These calculated values have been blurred a little, so none is exact

| Compound | Space group | System | Functional | Remark | Charge-state transition level (2-/0) referenced to the VBM [eV] |
|---|---|---|---|---|---|
| α-quartz silica | #154 | complex of a F atom occupying an O lattice site and a N atom occupying an O lattice site | approximate HSE | F_O–N_O(0) has rearranged away from the named sites | 8.03 |